Estimates, from a fitted model

Zn₂SnSe₄ has an ML-estimated E_g of 1.57 eV.
Ru₂SBr₂O₃ has an ML-estimated bulk modulus of 33.6 GPa.
BaAl2SnSe6 has an ML-estimated thermal conductivity κ of 0.22 W/m·K.
CaAl₂Si₄Ni₃O₁₅ has an ML-estimated longitudinal acoustic velocity of 8.1 km s⁻¹.
Na₂In₉Si₅ has an ML-estimated mean atomic volume of 25.6 Å³.
SrPt0.2Cu1.8As2 has an ML-estimated Debye temperature of 249 K.
Ti₀.₉Co₀.₁ (P6₃/mmc, No. 194) has an ML-estimated Debye temperature of 281 K.
Ti₂OCl₂ (P3̄m1, No. 164) has an ML-estimated lattice parameter a of 3.369 Å.
MnNiTe has an ML-estimated lattice thermal conductivity of 1.0 W/mK.
V₃Ag₄Sb₇Se₂₀ has an ML-estimated highest phonon frequency of 300 cm⁻¹.
Ga₀.₄₈Y₀.₅₂N has an ML-estimated elastic constant C11 of 200 GPa.
ZrMoGe has an ML-estimated melting point T_m of 2857 K.